All values below are estimates from a machine-learned model of what the named method would give, not calculations or measurements. Some random noise has been added.

This section concerns the nearest-neighbour configuration of P on the O sublattice and interstitial Al in In2O3 (Ia-3), whose pair stabilization energy (energy saved by combining two neutral defects into a neutral complex) in ML-predicted HSE06 is 1.65 eV.
If you need the association energy (energy released on pairing, with all species neutral) for a complex of Cl at a site normally held by S and one Ni atom in an interstitial position at nearest-neighbour separation in MoS2 (P63/mmc), ML-predicted HSE06 gives 0.5 eV.
The ML-predicted HSE06 prediction for the association energy (energy released on pairing, with all species neutral) of a single Pt interstitial immediately neighbouring an interstitial Ni atom in ZnO (P63mc) is 1.9 eV.
If ML-predicted HSE06 is used for one Te atom in place of a host F atom directly beside Ba on the Ca sublattice in CaF2, the resulting defect-pair binding energy (all species neutral, positive for attraction) is 0.1 eV.
Entry for a vacancy left by a missing N atom with Sn substituting for Si as its nearest neighbour in β-Si3N4: ML-predicted HSE06 pair dissociation energy (energy needed to split the neutral pair into isolated neutral defects) = 2.3 eV.
The complex binding energy (sum of the two neutral formation energies minus that of the neutral pair) that ML-predicted HSE06 assigns to AlN (P63mc) with Au at an interstitial site sitting right next to a single Se atom replacing N is about 2.6 eV.
For a system consisting of the 1NN complex of W at an interstitial site with Ca on the C sublattice in C, the ML-predicted HSE06 binding energy (cost of moving the two defects far apart, all species neutral) is about 7.4 eV.
Method: ML-predicted HSE06; property: pair stabilization energy (energy saved by combining two neutral defects into a neutral complex); structure: Hf0.5Zr0.5O2 in hafnia's polar orthorhombic form, with Hf and Zr in alternate (001) planes containing one P atom in place of a host O atom and one Ag atom in an interstitial position as nearest neighbours; value: 3.5 eV.
For substitutional Sb on the Sn site next to Ti at an interstitial site in litharge-type SnO, the pair dissociation energy (energy needed to split the neutral pair into isolated neutral defects) at the ML-predicted HSE06 level of theory is 1.2 eV.
If you need the pairing energy (isolated neutral defects minus neutral pair, positive if bound) for an empty Hf lattice site directly beside the Sr_Zr substitutional defect in HfZrO4 (Pc), ML-predicted HSE06 gives about 0.7 eV.
